{"formula": "TeSe₂O₆(1 1 1) surface", "sg": "Pa-3", "xc": "ML-r2SCAN+rVV10", "E_vac − E_VBM [eV]": 6.25}